formula & space group & case & theory & remark & energy of defect formation with the Fermi level at the gap centre [eV] \\
\hline
SrP & P$\bar{6}$2m & germanium atom occupying a phosphorus lattice site, at the allowed chemical potentials that minimize its formation energy & ML-r2SCAN+rVV10 with HSE06 band edges & further charges may be stable & 1.34 \\
Ba1 N4 Ti2 Zn1 & P6$_{1}$22, no. 178 & nitrogen monovacancy, in the growth that favours it most & ML-r2SCAN with HSE06 band edges & further charges may be stable & 1.16 \\
Ga6(BO3)5F3 & P63/m & F vacancy, in the growth that favours it most & ML-r2SCAN with HSE06 band edges & further charges may be stable & 0.50 \\
Sc$_{3}$Al$_{5}$O$_{12}$ & Ia$\bar{3}$d & aluminum-on-scandium antisite defect, at the allowed chemical potentials that minimize its formation energy & ML-r2SCAN with HSE06 band edges & further charges may be stable & 1.68 \\